Surrogate-model predictions

Compound; Space group; System; Theory; Remark; (−2/−3) level relative to the valence band maximum [eV]
4H-SiC; P63mc; Cu on C's site next to vanadium (V, which isn't a vacancy) on Si's site; ML-predicted HSE; shallow levels aren't counted; 3.05